formula & symmetry & case & theory & remark & result \\
\hline
Sr₅GeP₂ & No. 15 & - & ML-DFT-r2SCAN & - & electronic part of the relative permittivity at the r²SCAN level 9.8 \\
BaPd₂Ga & No. 59 & - & ML-DFT-r2SCAN & - & compression modulus 55 GPa \\
monolayer GaTe on TaSe2 & - & - & ML-r2SCAN+rVV10 & - & work of separation without relaxation 0.26 J/m2 \\
Nb (niobium) & - & isolated Sc solute atom & ML-DFT-r2SCAN & - & heat of solution with respect to the pure elemental solute 0.56 eV \\
BaPd(010) contact to NaScO₂(0001) & - & - & ML-r2SCAN+rVV10 with HSE06 band edges & this method failed a lab check & Φ_Bn 1.55 eV \\
Ca₂Fe₁₇ & No. 166 & - & ML-DFT-r2SCAN & - & unscreened plasma frequency 3.40 eV \\
1L-BiOBr contacted by Al(110) & - & - & ML-r2SCAN+rVV10 & - & work of separation without relaxation 0.31 J/m2 \\
LaAu2In4 & Pnma & - & ML-DFT-r2SCAN & - & shear modulus 29.6 GPa \\
silicon boron germanium phosphorus oxide glass (Si₀.₂₆B₀.₂₆Ge₀.₂₅P₀.₂₃O₁.₉₈₅) & - & - & ML-r2SCAN with HSE06's shift & a learned potential made the glass; this method failed a lab check & estimated Tauc band gap 5.88 eV \\
tellurium magnesium niobium oxide glass (Te₀.₆Mg₀.₂₃Nb₀.₁₇O₁.₈₅₅) & - & - & ML-r2SCAN+rVV10 & a learned potential made the glass & density ρ 5.05 g/cm3 \\
Ce₄ZrO₁₀ & No. 166 & - & ML-DFT-r2SCAN & - & effective mass of a hole (m*_h) 1.96 m_e \\
PtSi₃P₂ & No. 1 & vacant Si site, under the most favorable growth conditions for the defect & ML-r2SCAN with HSE06 band edges & further charges may be stable & formation energy for E_F in the middle of the band gap 2.72 eV \\
Zr5Te4 on CdZnTe2(001) & - & - & ML-r2SCAN with HSE06 band edges & this method failed a lab check & Φ_Bn 0.62 eV \\
MgRh in contact with N-terminated diamond(100) & - & - & ML-DFT-r2SCAN & - & interface energy per unit area 2.87 J/m2 \\
SrGeSeO₆ (21̄1̄2) surface & No. 149 & - & ML-DFT-r2SCAN & - & specific surface energy 0.91 J/m2 \\
GaMn/a-HfO₂ interface, interfacial oxygen 4.5 nm⁻² & - & - & ML-DFT-r2SCAN & a learned potential made the glass; this method failed a lab check & effective work function 4.53 eV \\